Estimates, from a fitted model

ML-estimated Debye characteristic temperature [K]
LaMn0.93Sb1.9As0.1, 235
Tb$_{2}$Mo$_{4}$Se$_{11}$, 246
I4mm SrMn$_{3}$Pt, 257
ScSi2.9Ru1.1, 476
Pnma CoTe, 260
La$_{2}$InTm$_{2}$, 174
ScSiRh, 429
La$_{0.85}$Gd$_{0.15}$Ag$_{0.97}$Bi$_{2}$, 174
Cmmm FeRhAs$_{3}$, 373
Mg$_{2}$CP$_{2}$N$_{6}$, 642
TaInMo, 309
CaAlP, 413
TaReGe, 303
Fddd AlCo2, 476
C$_{3}$Y$_{5}$, 314
Sr$_{2}$CuTe$_{0.65}$W$_{0.35}$O$_{6}$, 398